{"compound": "CaBr₂(110)/BaF₂(111)", "method": "ML-r2SCAN+rVV10 with HSE06 band edges", "valence offset (film less substrate) [eV]": 2.2}
{"compound": "Cr", "space_group": "Im-3m", "system": "dilute Ga solute", "method": "ML-r²SCAN", "heat of solution from its element [eV]": -0.2}
{"compound": "monoclinic CSb₂", "space_group": "Pc, #7", "method": "ML-r2SCAN+rVV10", "formation energy [eV/atom]": 0.0}
{"compound": "orthorhombic Fe₂VO₈As", "space_group": "Amm2, #38", "system": "at 300 K", "method": "ML-r2SCAN+U", "isotopically pure lattice thermal conductivity [W/(m K)]": 6}
{"compound": "V₃Pd in contact with GaN(0001̄)", "method": "ML-r²SCAN", "interface energy [J/m²]": 0.7}
{"compound": "La2O3", "space_group": "Ia-3", "method": "ML-r²SCAN", "remark": "without LO-TO splitting", "highest zone-center phonon [cm-1]": 513}
{"compound": "NbO2", "space_group": "I41/a", "system": "N on O's site, in the growth that favours it most", "method": "ML-r2SCAN with HSE06 band edges", "remark": "further charges may be stable", "formation energy with Fermi level in mid gap [eV]": 1.0}
{"compound": "HfGa3 on BeTe(001)", "method": "ML-r²SCAN", "interface energy [J/m²]": 0.8}
{"compound": "trigonal Mg₃Si₂Te₆", "space_group": "P3̄1c, #163", "system": "point defect V(Si)⁰, Si-rich", "method": "ML-r2SCAN+rVV10", "formation energy [eV]": 1.9}
{"compound": "orthorhombic Pd₈La₂P", "space_group": "Amm2, #38", "method": "ML-r²SCAN", "formation energy [eV/atom]": -0.8}
{"compound": "orthorhombic ZnAs", "system": "point defect Ge(As)", "method": "ML-HSE", "remark": "further charges may be stable", "transition level above valence band (0/-1) [eV]": 0.0}
{"compound": "cubic Ir", "space_group": "Fm3̄m, #225", "system": "dilute solid solution of tin", "method": "ML-r²SCAN", "heat of solution from its element [eV]": 0.6}